compound; symmetry; theory; ε2^inter(1.5 eV)
LiHg; Pm-3m; ML-r²SCAN; 10.9
LaNiRh; C2/m; ML-r²SCAN; 31.6
La7Co4Sn11Ge3Pt12; Pnma; ML-r²SCAN; 21.6
Ba2Pt6GeSi; C2/m; ML-r²SCAN; 21.1
HfZr6Zn3Cu2Pd9; P4mm; ML-r²SCAN; 18.0
Ti3Ca; Pm-3m; ML-r²SCAN; 25.2
AuIn8; I4/mmm; ML-r²SCAN; 33.4
La2CoPt3Sb4; P-4m2; ML-r²SCAN; 20.0